amorphous Hf46Al34Zr20 oxide / ML-r2SCAN+rVV10 (remark: a learned potential made the glass) / formation energy E_f: -3.57 eV per atom
amorphous Si48Y25La20Ti7 oxide / ML-r2SCAN meta-GGA (remark: a learned potential made the glass) / energy of formation: -3.35 eV per atom